In place of calculations or measurements, all entries below give a machine-learned model's estimate of what the named method would yield. Some random noise has been added.

The surrogate r2SCAN meta-GGA data give the segregation energy (negative when the best interface site is more stable than a site inside the semiconductor) for the Zr5Si3/Si (111) heterointerface hosting a substitutional C atom (remark: an idealized interface) as -1.35 eV.
Note that the surrogate r2SCAN meta-GGA energy of segregation (dopant at the optimal interface site minus dopant in the semiconductor) for Ge occupying one Si site at the VN/Si (100) interface (remark: an idealized interface) is 0.0 eV.
The value we adopt for the surrogate r2SCAN meta-GGA dopant segregation energy (best interface site relative to the semiconductor interior, negative if the interface is preferred) of an interstitial Cl atom at the buried interface of Sc5Si3 (Mn5Si3 type)-covered Si (111) (remark: an idealized interface) is about -6.0 eV.
System: an interstitial C atom at the interface between YGa6 and Ge (100) (remark: an idealized interface); functional: surrogate r2SCAN meta-GGA; bulk-to-interface segregation energy: about -1.9 eV.
The value we adopt for the surrogate r2SCAN meta-GGA dopant segregation energy (best interface site relative to the semiconductor interior, negative if the interface is preferred) of the Ga_Si substitutional defect at the plane of contact between Eu (bcc) and Si (100) (remark: an idealized interface) is about -1.3 eV.
In the surrogate r2SCAN meta-GGA description of substitutional Sb on the Si site at the buried interface of NiSi2-covered Si (110) (remark: an idealized interface), the energy of segregation (dopant at the optimal interface site minus dopant in the semiconductor) is -0.18 eV.
The surrogate r2SCAN meta-GGA number for the segregation energy (final minus initial energy as the dopant leaves the semiconductor interior for the best interface site) of one N atom in place of a host Ge atom at the plane of contact between EuSi2 and Ge (110) (remark: an idealized interface) is -4.7 eV.
[surrogate r2SCAN meta-GGA] The dopant segregation energy (best interface site relative to the semiconductor interior, negative if the interface is preferred) for the Nb3In/Si (111) interface with an interstitial O atom (remark: an idealized interface) is about -0.2 eV.
With the surrogate r2SCAN meta-GGA functional, the bulk-to-interface transfer energy (dopant energy at the best interface site minus that in the semiconductor) for C at an interstitial site at the interface of Si (100) with an overlayer of YGe (remark: an idealized interface) works out to -2.56 eV.
Note on the Ta interstitial in the interfacial region of Re/SiGe (100) (remark: an idealized interface): dopant segregation energy with surrogate r2SCAN meta-GGA is about -2.7 eV.
Question: For the Li_i defect at an interface site in the Hf3Si2/Si (100) stack (remark: an idealized interface), what is the dopant segregation energy (positive if the dopant prefers the semiconductor interior to every interface site) in surrogate r2SCAN meta-GGA? Answer: -0.6 eV.
For the Ge_Si substitutional defect at the interface of Sn on Si (110) (remark: an idealized interface), surrogate r2SCAN meta-GGA gives the interface segregation energy (lowest-energy interface site minus semiconductor bulk site) as about 0.0 eV.
For an interface between Sb and Si (100) containing the Cr_i defect (remark: an idealized interface), the segregation energy (best interface site versus semiconductor bulk, negative values favour pile-up) at the surrogate r2SCAN meta-GGA level of theory is about -0.6 eV.
Method: surrogate r2SCAN meta-GGA; property: interfacial segregation energy (energy at the preferred interface site, taking the semiconductor interior as zero); structure: the B_Si substitutional defect sitting between the ScGe film and the SiGe (100) surface (remark: an idealized interface); value: -1.03 eV.
[surrogate r2SCAN meta-GGA] The minimum segregation energy (interface minus semiconductor interior, at the most favourable site) for one Ga atom in place of a host Si atom at the CuZn/Si (111) interface (remark: an idealized interface) is -0.9 eV.
In this work, the dopant segregation energy (best interface site relative to the semiconductor interior, negative if the interface is preferred) for a single H interstitial at the Nb3Au2 (relaxed from COD 1510447)/Ge (111) interface (remark: an idealized interface) at the surrogate r2SCAN meta-GGA level is -1.4 eV.
